At the ML-r2SCAN+rVV10 level, In4Bi3Sb2P8 [I-42m] shows a T_vis of a 10 nm film of 22.4 %.

At the ML-r2SCAN+U level, ordered Ba0.5Sr0.5CrO4 [R-3] shows an estimated E_gap with SO coupling of 3.35 eV.

At the ML-hybrid DFT (HSE06) level, Li5FO6 [I-4m2] shows an estimated E_gap with SO coupling of 3.90 eV.

According to ML-r2SCAN + SOC, BaSr2MoN4 [Pmn21] has a bandgap (r2SCAN, SOC included) of 2.38 eV.

According to ML-r2SCAN shifted to the HSE06 gap + SOC, ordered Ba0.8Ca0.2Te [I4/mmm] has a direct absorption coefficient at 589 nm of 0.1 per μm.

According to ML-r2SCAN+rVV10, Pm-3m LaZn(110) on Fdd2 Sr3As4(110) has a dipole potential step across the interface of 0.10 eV.

At the ML-DFT (r2SCAN) level, Ba9Ga3Cu2Ni4Au4 [P4/mmm] shows a lightness in the CIE L*a*b* color space of 75.5.

At the ML-r2SCAN + SOC level, InGaTeO6 [P-31c] shows a spin splitting of the conduction band of 0.0 meV.